A fitted model's guesses for possibly hypothetical materials

| crystal | symmetry | method | result |
|---|---|---|---|
| Y2Pd2Zn15 | #166 | ML-DFT (r2SCAN) | shear modulus 49 GPa |
| CsRbC2O4 | #14 | ML-r2SCAN+rVV10 | effective hole mass 14 m₀ |